Estimated by a model fitted to DFT

{"formula": "A15 Nb₃Te(100)/monoclinic Ni₃Sn₄(100)", "xc": "surrogate r2SCAN+rVV10", "work of separation [J/m²]": 3.56}
{"formula": "Pnma ZrPtGe(001) on P63/mcm Sc5Ge3(0001)", "xc": "surrogate r2SCAN+rVV10", "work of separation [J/m²]": 3.43}
{"formula": "P4/mmm FePt(001) on P4mm PbTiO3(210)", "xc": "surrogate r2SCAN+rVV10", "remark": "this method failed a lab check: work of separation", "work of separation [J/m²]": 2.19}
{"formula": "P-6m2 MoC(10-10) on P2/c ScTaO4(110)", "xc": "surrogate r2SCAN+rVV10", "remark": "this method failed a lab check: work of separation", "work of separation [J/m²]": 1.14}
{"formula": "Pm-3m SrTl(110) on I-42d AgGaS2(101)", "xc": "surrogate r2SCAN+rVV10", "remark": "this method failed a lab check: work of separation", "work of separation [J/m²]": 1.44}
{"formula": "P-6m2 NbN(10-11) on Fddd TiGe2(111)", "xc": "surrogate r2SCAN+rVV10", "work of separation [J/m²]": 2.96}
{"formula": "cubic CsH(110)/orthorhombic Ca₂Sn(100)", "xc": "surrogate r2SCAN+rVV10", "work of separation [J/m²]": 0.71}
{"formula": "Ir(111) on B-ended ScB2(11−21) (aluminium diboride structure)", "xc": "surrogate r2SCAN+rVV10", "remark": "this method has passed no lab check, and failed one on pairs that react", "work of separation [J/m²]": 5.27}
{"formula": "tetragonal ZrSiS(001)/B2 YAg(111)", "xc": "surrogate r2SCAN+rVV10", "work of separation [J/m²]": 1.5}
{"formula": "cubic ScPt₃(110)/AuCu3-type TmIn₃(110)", "xc": "surrogate r2SCAN+rVV10", "work of separation [J/m²]": 3.7}
{"formula": "hexagonal NbN(101̄0)/hexagonal Mg(0001)", "xc": "surrogate r2SCAN+rVV10", "work of separation [J/m²]": 1.91}
{"formula": "Fm-3m KBr(100) on Pnma SrIn2O4(001)", "xc": "surrogate r2SCAN+rVV10", "work of separation [J/m²]": 0.59}
{"formula": "pyrite-type PdAs₂(111)/delafossite PtCoO₂(0001)", "xc": "surrogate r2SCAN+rVV10", "work of separation [J/m²]": 4.36}
{"formula": "R-3c Ni3C(01-12) on Pnma Ca2GeO4(100)", "xc": "surrogate r2SCAN+rVV10", "remark": "this method failed a lab check: work of separation", "work of separation [J/m²]": 1.18}
{"formula": "hexagonal Ti₂InN(0001)/orthorhombic perovskite NaMgF₃(001)", "xc": "surrogate r2SCAN+rVV10", "remark": "this method failed a lab check: work of separation", "work of separation [J/m²]": 1.01}
{"formula": "cubic TmMg(100)/orthorhombic SrH₂(001)", "xc": "surrogate r2SCAN+rVV10", "remark": "this method failed a lab check: work of separation", "work of separation [J/m²]": 1.3}